| Formula | Space group | Case | Theory | Remark | Result |
|---|---|---|---|---|---|
| MnSc₂HfO₆ | P2₁/c | - | ML-r2SCAN+U | - | effective mass (holes) 9.9 m₀ |
| BaSn₄(PO₄)₆ | R3̄ | Sn_Ba defect, in the growth that favours it most | ML-r2SCAN with HSE06 band edges | further charges may be stable | formation energy (EF = Eg/2) 0.95 eV |
| a-Si₀.₅₅In₀.₃₆Hf₀.₀₉OxNy (N/(N+O) = 0.19) | - | - | ML-r²SCAN | a learned potential made the glass | dielectric constant κ (static) 10.4 |
| In0.625Ga0.375As/Hg0.3125Cd0.1875Mg0.5S0.3125Se0.6875 on InP0.9375Sb0.0625(001) | - | - | ML-HSE06 + spin-orbit coupling | this method failed a lab check | conduction-band offset (Hg₀.₃₁₂₅Cd₀.₁₈₇₅Mg₀.₅S₀.₃₁₂₅Se₀.₆₈₇₅ minus In₀.₆₂₅Ga₀.₃₇₅As) 0.26 eV |
| FeNbS₄ | P3̄m1 | V_S⁰ defect, S-rich | ML-r²SCAN | - | formation enthalpy 1.07 eV |
| Cs7MgSbTe14As7 | P-1 | - | ML-r2SCAN and r2SCAN+rVV10 | - | optical permittivity ε_opt 7.00 |
| amorphous Se91La9 oxynitride with 5% N | - | - | ML-r²SCAN | a learned potential made the glass | predicted bandgap with tail states 2.85 eV |
| Y₃Au₂ contact to CdZnTe₂(001) | - | - | ML-r2SCAN with HSE06 band edges | this method failed a lab check | Schottky barrier height for electrons 0.29 eV |
| ordered Sr₀.₆Ca₀.₄O | Cmmm | (010)-oriented surface | an ML model of the study of adsorption in HSE06+D4 (starting from r2SCAN's structures) | - | energy change on chlorine adsorption using the HSE06 hybrid functional with Grimme's D4 dispersion -0.14 eV |
| RbMg4P3 | P4/mmm | - | ML-r2SCAN+rVV10 | - | direction-averaged phonon thermal conductivity of the isotopically pure crystal at room temperature from the Boltzmann transport equation with r2SCAN 3.3 W/(m K) |
| VYW₃ | Cmcm | (011)-oriented surface | ML-GGA-PBEsol | - | WF 3.50 eV |
| K2BiNbO6 | Fm-3m | - | ML-r²SCAN | - | formation enthalpy -1.99 eV atom⁻¹ |
| amorphous La47Hf43N10 oxide | - | - | ML-r2SCAN with HSE06's shift | a learned potential made the glass; this method failed a lab check | predicted optical band gap Eg from the Tauc plot 4.59 eV |
| Li₄O(O₂) | Fddd | at 300 K | ML-r²SCAN | - | phonon thermal conductivity of the isotopically pure crystal 6.2 W/(m K) |
| Na₂Ga₂O₃ | C2/m | - | ML-r2SCANh | - | static k value 8.0 |
| Cs₃HoCl₆ | P2₁/c | - | ML-r2SCAN+rVV10 | - | electron effective mass 1.77 m₀ |